ML estimates (not first-principles results)

Calculations on Ca$_2$AlB$_4$BrO$_{12}$ (F$\bar{4}$3m) with ML-HSE yield an estimated VBM–CBM gap of 3.39 eV.

With ML-r²SCAN, we obtain for the (211) face of Pt3DySb2 (Imma) a γ$_{surf}$ of 0.65 J m⁻².

Calculations on RbAu(SO$_4$)$_2$ (C2/m) with ML-r²SCAN yield a static relative permittivity of 6.11.

With ML-r²SCAN+rVV10, we obtain for UOBr$_4$ (I4/m) an effective hole mass of 2.50 m₀.

Calculations on the Ga$_{0.1875}$Al$_{0.8125}$N/Zn$_{0.8125}$Cd$_{0.1875}$O heterojunction grown on GaN(0001) with ML-HSE06 with spin–orbit coupling (remark: this method failed a lab check) yield a valence-band offset (first layer minus the second layer) of -0.62 eV.

With ML-r²SCAN, we obtain for potassium bromide (Fm$\bar{3}$m) an optical permittivity ε$_{opt}$ of 2.43.

Calculations on a-Ge$_{24}$Te$_{57}$Se$_{19}$ (at.%) with ML-r²SCAN with HSE06's shift (remark: a learned potential made the glass; this method failed a lab check) yield an estimated Tauc band gap of 0.76 eV.

With ML-r²SCAN, we obtain for I at infinite dilution in face-centered cubic zirconium a heat of solution ΔH$_{sol}$ from the pure element of -0.24 eV.

Calculations on FeNbO$_2$F$_4$ (C2/c) with ML-r²SCAN+U yield an estimated VBM–CBM gap of 3.24 eV.

Calculations on pentamolybdenum trisilicide (110) [I4/mcm]/niobium nitride (100) [Fm$\bar{3}$m] with ML-r²SCAN+rVV10 (remark: this method failed a lab check) yield a W$_{sep}$ of 2.91 J m⁻².

Calculations on the Ga$_{0.75}$In$_{0.25}$P/aluminum arsenide heterojunction grown on InP(110) with ML-HSE06 with spin–orbit coupling (remark: this method failed a lab check) yield a valence-band offset (first layer minus the second layer) of 0.21 eV.

With ML-r²SCAN, we obtain for Li$_2$La$_2$Si$_3$ (Cmcm) a bulk modulus B of 64 GPa.